Estimated by a model fitted to DFT

Formula & Functional & Remark & Result \\
\hline
Nb$_3$Se$_4$ (10$\bar{1}$0) (P6$_3$/m) grown on NbRuSb (110) (F$\bar{4}$3m) & ML-predicted r²SCAN+rVV10 & this method failed a lab check: work of separation & work of separation (WoS) 1.62 J m⁻² \\
SiC (100) (F$\bar{4}$3m) grown on CuGaO$_2$ (01$\bar{1}$2) (R$\bar{3}$m) & ML-predicted r²SCAN+rVV10 & - & work of separation (WoS) 3.02 J m⁻² \\
Cmcm ZrSi(010) on I4/mmm NbGa3(001) & ML-predicted r²SCAN+rVV10 & - & work of separation (WoS) 3.99 J m⁻² \\
V$_3$Sb (111) (Pm$\bar{3}$n) grown on Ho (0001) (P6$_3$/mmc) & ML-predicted r²SCAN+rVV10 & - & work of separation (WoS) 3.28 J m⁻² \\
Ba$_4$As$_2$O (001) (I4/mmm) grown on K$_2$SnCl$_6$ (100) (Fm$\bar{3}$m) & ML-predicted r²SCAN+rVV10 & - & work of separation (WoS) 0.42 J m⁻² \\
BN (111)B (F$\bar{4}$3m) grown on BaI$_2$ (001) (Pnma) & ML-predicted r²SCAN+rVV10 & - & work of separation (WoS) 0.73 J m⁻² \\
ScAl$_3$C$_3$ (0001) (P6$_3$/mmc) grown on CaIn$_2$P$_2$ (0001) (P6$_3$/mmc) & ML-predicted r²SCAN+rVV10 & - & work of separation (WoS) 1.44 J m⁻² \\
Cmcm ZrTe5(010) on I4/mmm Th2N2Te(101) & ML-predicted r²SCAN+rVV10 & this method failed a lab check: work of separation & work of separation (WoS) 0.52 J m⁻² \\
Os (0001) (P6$_3$/mmc) grown on GaPO$_4$ (0001) (P3$_1$21) & ML-predicted r²SCAN+rVV10 & this method failed a lab check: work of separation & work of separation (WoS) 2.34 J m⁻² \\
PtSn (10$\bar{1}$0) (P6$_3$/mmc) grown on MgGeAs$_2$ (110) (I$\bar{4}$2d) & ML-predicted r²SCAN+rVV10 & this method failed a lab check: work of separation & work of separation (WoS) 1.47 J m⁻² \\
V$_3$S (101) (I$\bar{4}$2m) grown on HfRu (110) (Pm$\bar{3}$m) & ML-predicted r²SCAN+rVV10 & - & work of separation (WoS) 3.59 J m⁻² \\
ScAuSn (100) (F$\bar{4}$3m) grown on SnF$_3$ (100) (Fm$\bar{3}$m) & ML-predicted r²SCAN+rVV10 & - & work of separation (WoS) 0.98 J m⁻² \\
CuMnAs (001) (P4/nmm) grown on YTaO$_4$ (001) (P2/c) & ML-predicted r²SCAN+rVV10 & this method failed a lab check: work of separation & work of separation (WoS) 1.39 J m⁻² \\
W$_2$C (101) (Pbcn) grown on HfRu (110) (Pm$\bar{3}$m) & ML-predicted r²SCAN+rVV10 & - & work of separation (WoS) 4.34 J m⁻² \\
YCu$_5$ (0001) (P6/mmm) grown on SiO$_2$ (101) (I$\bar{4}$2d) & ML-predicted r²SCAN+rVV10 & this method failed a lab check: work of separation & work of separation (WoS) 2.55 J m⁻² \\
ScPt (110) (Pm$\bar{3}$m) grown on Mg$_2$Si (110) (Fm$\bar{3}$m) & ML-predicted r²SCAN+rVV10 & this method failed a lab check: work of separation & work of separation (WoS) 2.34 J m⁻² \\
Er$_2$O$_2$Se (0001) (P$\bar{3}$m1) grown on CuAlS$_2$ (101) (I$\bar{4}$2d) & ML-predicted r²SCAN+rVV10 & - & work of separation (WoS) 0.72 J m⁻² \\
Fd-3m CoAl2O4(111) on Cmc21 Zn2PN3(100) & ML-predicted r²SCAN+rVV10 & - & work of separation (WoS) 1.27 J m⁻² \\
Ti$_5$Se$_4$ (110) (I4/m) grown on Mo$_3$Si (100) (Pm$\bar{3}$n) & ML-predicted r²SCAN+rVV10 & - & work of separation (WoS) 1.95 J m⁻² \\
Ta (110) in contact with ScPO$_4$ (100) & ML-predicted r²SCAN+rVV10 & this method failed a lab check: a work of adhesion's change between two substrates & interfacial cleavage energy 1.17 J m⁻² \\
GaN (11$\bar{2}$0) (P6$_3$mc) grown on Al$_5$C$_3$N (0001) (P6$_3$/mmc) & ML-predicted r²SCAN+rVV10 & - & work of separation (WoS) 1.33 J m⁻² \\
Cu (111) (Fm$\bar{3}$m) grown on Co$_2$AlSi$_2$ (01$\bar{1}$1) (P$\bar{3}$m1) & ML-predicted r²SCAN+rVV10 & - & work of separation (WoS) 2.89 J m⁻² \\
Pd$_7$Se$_4$ (110) (P2$_1$2$_1$2) grown on Th (111) (Fm$\bar{3}$m) & ML-predicted r²SCAN+rVV10 & - & work of separation (WoS) 3.44 J m⁻² \\
W$_5$Si$_3$ (110) (I4/mcm) grown on SrTe (100) (Fm$\bar{3}$m) & ML-predicted r²SCAN+rVV10 & this method failed a lab check: work of separation & work of separation (WoS) 1.08 J m⁻² \\
BaZnOS (011) (Cmcm) grown on Tb$_2$O$_2$Te (102) (I4/mmm) & ML-predicted r²SCAN+rVV10 & - & work of separation (WoS) 1.2 J m⁻² \\
Ce (001) in contact with LaInO$_3$ (100) & ML-predicted r²SCAN+rVV10 & this method failed a lab check: a work of adhesion's change between two substrates & interfacial cleavage energy 2.81 J m⁻² \\
PtSn$_2$ (110) (Fm$\bar{3}$m) grown on ZrSiO$_4$ (100) (I4$_1$/amd) & ML-predicted r²SCAN+rVV10 & this method failed a lab check: work of separation & work of separation (WoS) 0.43 J m⁻² \\
HfO$_2$ (001) (P4$_2$/nmc) grown on BaS$_3$ (001) (P$\bar{4}$2$_1$m) & ML-predicted r²SCAN+rVV10 & - & work of separation (WoS) 0.6 J m⁻² \\
W (110) (Pm$\bar{3}$n) grown on V$_3$Sn (110) (Pm$\bar{3}$n) & ML-predicted r²SCAN+rVV10 & - & work of separation (WoS) 6.7 J m⁻² \\
Cu$_2$ZnSnS$_4$ (100) (I$\bar{4}$) grown on Cs$_2$TeBr$_6$ (100) (Fm$\bar{3}$m) & ML-predicted r²SCAN+rVV10 & - & work of separation (WoS) 0.18 J m⁻² \\
NbTe$_4$ (110) (P4/mcc) grown on NbAu$_2$ (10$\bar{1}$0) (P6/mmm) & ML-predicted r²SCAN+rVV10 & - & work of separation (WoS) 2.41 J m⁻² \\
P-1 Nb2Se9(010) on R-3 CaSnO3(01-12) & ML-predicted r²SCAN+rVV10 & - & work of separation (WoS) 0.81 J m⁻² \\